Estimated by a model fitted to DFT

1. wurtzite GaN (P63mc), interstitial Ga next to interstitial Ga: ML-estimated hybrid DFT (HSE06) (remark: shallow levels aren't counted) transition level above valence band (+2/+1) 2.78 eV
2. wurtzite ZnO (P63mc), Nb on Zn's site next to Te on O's site: surrogate hybrid DFT (HSE06) (remark: shallow levels aren't counted) transition level above valence band (+3/+2) 1.49 eV
3. 4H-SiC, complex of a tantalum substitutional on silicon and a vanadium substitutional on silicon: ML-hybrid DFT (HSE06) (remark: shallow levels aren't counted) transition level above valence band (0/-1) 2.63 eV
4. AlN, Mn$_\text{Al}$-Ti$_\text{Al}$ pair: ML-predicted hybrid DFT (HSE06) (remark: shallow levels aren't counted) transition level above valence band (+1/0) 1.69 eV